A fitted model's guesses for known or invented materials (not simulated directly).

According to ML-r²SCAN+U shifted to the HSE06 gap, CaK2CoF8 (P1) has an efficiency of an ideal solar cell 0.5 μm thick by direct absorption of 0.8 %.
According to ML-DFT-r2SCAN, Ca2 Cu4 P3 Si1 (P4mm, tetragonal) has a resistivity times mean free path of 25.4 ×10⁻¹⁶ Ω m².
According to ML-r²SCANh, As1 Hf1 Mo3 Te7 (Pm, monoclinic) has a net moment of 0.000 μB/atom.
At the ML-DFT-r2SCAN level, Mn1 Ta3 Zr2 (P63/mmc, hexagonal) shows a rms Fermi velocity of 2.25 ×10⁵ m/s.
According to ML-DFT-r2SCAN, Ga3 Ir4 La3 Mn1 Y3 (P-4m2, tetragonal) has a resistivity times mean free path along worst axis of 46.8 ×10⁻¹⁶ Ω m².
According to ML-r²SCAN shifted to the HSE06 gap, Ag1 In2 O6 Ru1 (R3, rhombohedral) has a direct absorption at 589 nm of 26.1 per μm.
At the ML-DFT-r2SCAN level, Au1 Ga1 Sr1 (P-6m2, hexagonal) shows a reflectance (450 nm) of 58.4 %.
According to ML-DFT-r2SCAN, Lu2 Ni2 O5 (C2/m, monoclinic) has a Debye temperature of the mean phonon frequency of 612 K.
According to ML-DFT-r2SCAN, Mn1 Se1 Y1 (P21/c, monoclinic) has an interband ε2 (3 eV) of 8.2.
At the ML-DFT-r2SCAN level, Fe2 Pd2 Th1 (I4/mmm, tetragonal) shows a largest spin moment within a sphere of 2.89 μB.
At the ML-r²SCAN shifted to the HSE06 gap level, NaLaCrMoO8 (I-4) shows an estimated onset above band gap of 0.121 eV.
According to ML-DFT-r2SCAN, In4 Ir1 Ni1 Sr2 (Amm2, orthorhombic) has an interband ε2 (1.5 eV) of 18.7.